amorphous Ti42Zr23Ta25Si10
functional: ML-r²SCAN
remark: a learned potential made the glass
E_form: -0.02 eV per atom

amorphous nickel-zirconium (60 at.% Ni and 40 at.% Zr)
functional: ML-r²SCAN
remark: a learned potential made the glass
E_form: -0.34 eV per atom

amorphous Fe0.54Hf0.24Ta0.15Si0.07
functional: ML-r²SCAN
remark: a learned potential made the glass
E_form: -0.01 eV per atom

amorphous Nb0.41B0.34Ti0.25O2.04
functional: ML-r2SCAN+rVV10
remark: a learned potential made the glass
E_form: -2.84 eV per atom